At the ML-r2SCAN level, AgLiV2O6 (C2/c) shows a hole effective mass of 8 m_0. According to ML-r2SCAN+rVV10 with HSE06 band edges, the KF(100)/CuBSe2(110) interface, lattice match 2 has a hole barrier from KF into CuBSe2 of -2.1 eV. According to ML-r2SCAN, CrSO4·K2O (P-1) has a hole effective mass of 30 m_0. At the ML-r2SCAN+rVV10 level, NiAl(110)/cubic perovskite-type SrMoO3(110) (remark: this method failed a lab check) shows a separation work of 1.7 J m-2. According to ML-r2SCAN+rVV10, Mn2In3Te3PdSe9 (P1) has an estimated band gap of 0.0 eV. According to ML-r2SCAN, amorphous SiO2/HfO2 with an oxide layer of 75% Pa and 25% Ga (remark: a learned potential made the glass; this method failed a lab check; the HfO2 is largely crystalline) has a ΔVth of -0.13 V. At the ML-r2SCAN+rVV10 level, the (110) surface of Cs2CdGeTe4 (I-42m) shows an ionization potential of 3.1 eV. At the ML-r2SCAN level, LaYFe2In4 (R-3m) shows a rigidity modulus of 32 GPa. According to ML-r2SCAN+rVV10, C15H14FAgO4 (Pc) has an electron band mass of 5 m_0. According to ML-r2SCAN+rVV10, non-crystalline Ge0.56Se0.23Sb0.12Te0.09 (remark: a learned potential made the glass) has an E of 42 GPa. At the ML-r2SCAN level, MgSnN2 (I-42d) (at 300 kelvin) shows a kL (no isotope scattering) of 56 W/(m·K). At the ML-r2SCAN level, the (101) surface of NiIrO3 (Pnma) shows an energy of oxygen adsorption with the regularized-restored SCAN (r²SCAN) functional of 1.4 eV. At the ML-HSE06 level, Ge on S's site in SnGeTe2S2 (Cmce) (remark: further charges may be stable) shows a (+/0) charge transition level above the VBM of 0.4 eV. According to ML-r2SCAN and r2SCAN+rVV10, SrYCuSe3 (P2_1/m) has a static dielectric constant κ of 13. According to ML-r2SCAN+rVV10 with HSE06 band edges, the HfN(100)/1L Bi2Se3 junction (remark: this method failed a lab check) has a barrier height ΦBn of -0.9 eV. According to ML-r2SCAN+U, Ba4SrFeOs2O12 (C2/m) has a rigidity modulus of 53 GPa.